ML estimates

| Compound | Method | Remark | Result |
|---|---|---|---|
| interface of Al0.0625Ga0.9375As with In0.0625Al0.5Ga0.4375As (substrate: GaAs(001)) | ML-HSE06 + spin-orbit coupling | this method failed a lab check | conduction band step from Al0.0625Ga0.9375As to In0.0625Al0.5Ga0.4375As 0.3 eV |
| interface of In0.875Ga0.125As with In0.75Ga0.25As0.8125P0.1875 (substrate: In0.8125Ga0.1875As(110)) | ML-HSE06 + spin-orbit coupling | this method failed a lab check | conduction band step from In0.875Ga0.125As to In0.75Ga0.25As0.8125P0.1875 0.0 eV |